Values estimated by a neural network for possibly hypothetical materials:

When Li4ZnO3 (space group No. 69) is calculated with ML-r2SCAN shifted to the HSE06 gap, the n∞ is 1.72.
We ran ML-HSE06 on CsMn3S2 (space group C2/m) and found that its reflectivity below the band gap is 0.188.
When Na14Mg2S9 (space group No. 147) is calculated with ML-HSE06, the predicted energy gap including spin-orbit interaction is 3.49 eV.
When PtLa4Zn5 (space group No. 123) is calculated with ML-r²SCAN, the imaginary part of the relative permittivity at 633 nm is 20.7.
We ran ML-r²SCAN on ZrTe2O8 (space group No. 12) and found that its longitudinal sound velocity is 5.53 km s⁻¹.
We ran ML-r²SCAN on Co3Pd12Ga (space group P4/mmm) and found that its product of bulk resistivity and mean free path (ρ0λ) along the optimal axis is 9.9 ×10⁻¹⁶ Ω m².
We ran ML-r2SCAN+rVV10 on Y6PtTe3S2 (space group C2/m) and found that its ε2 at 1 eV excluding the intraband (Drude) term is 19.7.
When Ca3Mg7Si2Ge2 (space group C2/m) is calculated with ML-r²SCAN, the 550 nm reflectance is 53.0 %.